Estimates, from a fitted model

# ML-estimated bandgap [electronvolts]
SnNb₂S₆: 0.99
CsYNiSe₃: 0.93
La₃LuO₆: 5.21
SrYGaAs₃: 0.86
Ge0.9Sn0.1S (Pnma): 1.51
tetragonal Na₀.₀₈K₁.₇₇Zn₀.₆₆Cd₀.₄₄SnS₄.₁ (I4̄): 2.75
In₂FeS₃.₁₆Se₀.₈₄: 1.32
TlGeSiSe: 0.83
Ag2SrGe0.7Si0.3S4: 1.96
Al0.4Ga1.6Te3: 1.21
Sc(CuS)₃: 1.14
K2Nd2SeO7: 4.08
KCr₅H₄O₁₀: 2.95
Y0.98Al0.02Bi2FO4 (P4/mmm): 2.73
Br₆Ga₃₂S₂₁: 2.43
AgDySe₂: 1.76
Sr₂CrO₃F₄: 2.79
SrMgMo₂O₈: 4.36
AgHg₀.₄Cd₁.₆AlTe₄: 1.41
cubic Fe₂O₄Se₀.₉₈S₀.₀₂ (P2₁3): 2.22
Cu₀.₂Ni₀.₈PbO₃: 1.52
Se₀.₈S₀.₂: 1.96
rhombohedral LiBiSe₂ (R3̄m): 0.35
TiSO₄: 3.01
RbAgS: 2.07
Nd₂MnZnTe₅: 0.81
CaSnSb2Te5: 0.52
Ag₃P₀.₉₇In₀.₀₃S₃: 2.32
Li₂Mn₂Mo₃O₁₂: 2.50
Ge₀.₂Te₀.₁₈Pb₀.₈Se₀.₈₂: 0.35
La3Se2NO: 2.28
RbTm₀.₈Lu₀.₂S₂: 3.88